Estimated by a model fitted to DFT

Task: estimate the ML-predicted r²SCAN+rVV10 result for monoclinic Pd7Se2(100) grown on α-Li2O(111) (remark: this method failed a lab check: work of separation).
Answer: interfacial work of separation 0.71 J/m^2

Q: What does ML-predicted r²SCAN+rVV10 give for I4/mcm W5Si3(101) on Pbcn W2C(010)?
A: The interfacial work of separation is 5.47 J/m^2.

Task: estimate the ML-predicted r²SCAN+rVV10 result for rhombohedral KDyS2(10-14) grown on tetragonal InGaAs2(001) [zincblende (100)].
Answer: interfacial work of separation 0.75 J/m^2

Q: What does ML-predicted r²SCAN+rVV10 give for Cmc21 MoP2(111) on Pm-3m LaCd(110)?
A: The interfacial work of separation is 2.46 J/m^2.

Q: What does ML-predicted r²SCAN+rVV10 give for Fm-3m Xe(100) on R-3m RbSmS2(0001)?
A: The interfacial work of separation is 0.12 J/m^2.

Q: What does ML-predicted r²SCAN+rVV10 give for orthorhombic Ti3B4(001) grown on face-centered cubic Rh(111)?
A: The interfacial work of separation is 5 J/m^2.

Task: estimate the ML-predicted r²SCAN+rVV10 result for hexagonal SrPd5(10-10) grown on AlB2-type YbSi2(11-21).
Answer: interfacial work of separation 4.3 J/m^2

Q: What does ML-predicted r²SCAN+rVV10 give for cubic LuMg(110) grown on orthorhombic perovskite GdGaO3(110) (remark: this method failed a lab check: work of separation)?
A: The interfacial work of separation is 2.43 J/m^2.

Task: estimate the ML-predicted r²SCAN+rVV10 result for tetragonal AgInS2(101) grown on cubic TiNiSn(110).
Answer: interfacial work of separation 1.94 J/m^2

Q: What does ML-predicted r²SCAN+rVV10 give for tetragonal Ca2ZnN2(001) grown on orthorhombic GeAsSe(001)?
A: The interfacial work of separation is 0.53 J/m^2.

Q: What does ML-predicted r²SCAN+rVV10 give for body-centered cubic Mo(110) grown on trigonal La2O2Se(01-11) (remark: this method failed a lab check: work of separation)?
A: The interfacial work of separation is 1.54 J/m^2.

Task: estimate the ML-predicted r²SCAN+rVV10 result for hexagonal YB2(10-11) grown on hexagonal YCu5(0001).
Answer: interfacial work of separation 2.7 J/m^2

Task: estimate the ML-predicted r²SCAN+rVV10 result for tetragonal TaRu(101) grown on tetragonal YSi2(103).
Answer: interfacial work of separation 3.41 J/m^2

Task: estimate the ML-predicted r²SCAN+rVV10 result for hexagonal La10Si8O3(10-10) grown on delafossite PtCoO2(0001).
Answer: interfacial work of separation 4.9 J/m^2

Q: What does ML-predicted r²SCAN+rVV10 give for hexagonal LaCu2(10-10) grown on cubic perovskite KMgH3(110) (remark: this method failed a lab check: work of separation)?
A: The interfacial work of separation is 1.1 J/m^2.

Q: What does ML-predicted r²SCAN+rVV10 give for I4/m Ta4N5(100) on P42/ncm AuBr(001) (remark: this method failed a lab check: work of separation)?
A: The interfacial work of separation is 1.49 J/m^2.